README: all listed values are machine-learned estimates of what the stated method would give and should not be cited as calculations or measurements. Some random noise has been added.

Property: E_bind for neutral pair from neutral constituents (positive = bound); system: the palladium-vacancy pair (Pd_{Hf}–V_{O}) in o-hafnium oxide (Pca21); ML-predicted HSE06 value: 4.9 eV.
Within ML-predicted HSE06, the association energy for neutral defects (isolated defects minus complex) for the Fᵢ–Bi_O center in anatase (titanium dioxide) comes to 3.09 eV.
The ML-predicted HSE06 result for the binding energy (separated minus paired, all defects neutral) of the nearest-neighbour configuration of substitutional Zn on the W site and the Pd adatom in 1L-WSe2 is 2.67 eV.
The ML-predicted HSE06 result for the binding energy of the complex (positive if bound) for neutral defects of a pair made of a Cr interstitial and Ni on the Zn site (Cr_i–Ni_Zn) in zinc-blende ZnTe is about 1.5 eV.
The table lists the ML-predicted HSE06 Eb (> 0 is attractive) for neutral defects for sulfur-site bromine paired with sulfur-site hydrogen in 2H-tungsten disulphide (P6_3/mmc, hexagonal) as 0.88 eV.
Result for S in an interstitial position neighboring Ti in an interstitial position in bromellite (beryllia), ML-predicted HSE06 level, pair binding energy for neutral defects (energy released on pairing): 4.94 eV.
According to ML-predicted HSE06, the association energy (positive = bound) for neutral pair from neutral constituents for the bromine-sodium pair (Br(Se)–Naᵢ) in 2H-WSe₂ equals 0.6 eV.
Q: What is the ML-predicted HSE06 Eb for neutral pair from neutral constituents (energy released on pairing) for the Sn_Zn–Nb_i complex in wurtzite ZnO? A: about 0.2 eV.
For Pd on the Cd site paired with C on the Te site in cubic cadmium telluride, we find the ML-predicted HSE06 E_b (isolated defects minus complex) for neutral pair from neutral constituents to be 0.9 eV.
Density functional theory with ML-predicted HSE06 puts the binding energy (positive if they attract) (between neutral defects) for C on O's site next to P on O's site in hexagonal La2O3 (P-3m1) at about 2.1 eV.
In this work, the E_b (positive if bound) for neutral pair from neutral constituents for a complex of a H atom occupying a N lattice site and a Si atom occupying a N lattice site (HN–SiN) in wurtzite gallium nitride at the ML-predicted HSE06 level is about 1.5 eV.
Next is substitutional B on the Zn site next to substitutional Sb on the Zn site in cubic zinc sulfide, where ML-predicted HSE06 puts the binding energy (positive if they attract) (between neutral defects) at about 1.11 eV.
The predicted binding energy (positive if they attract) (between neutral defects) for a Mn–Se defect pair (Mn_{i}–Se_{As}) in cubic AsB, using ML-predicted HSE06, is 0.6 eV.
When bromine incorporated on the oxygen sublattice next to arsenic incorporated on the hafnium sublattice in HfZrO4 (Pc, alloy with ordered site occupancy) is treated with ML-predicted HSE06, the binding energy E_b (energy cost of separating the pair) for neutral defects is 1.93 eV.
Property: E_bind for neutral defects (energy released on pairing); system: O on S's site next to P on W's site in 2H-WS2 (P63/mmc); ML-predicted HSE06 value: 0.3 eV.
For the binding energy (positive if they attract) (between neutral defects) for the (Nb_Hf + Au_i) complex in orthorhombic HfO2 (Pca21), the ML-predicted HSE06 value is 3.3 eV.
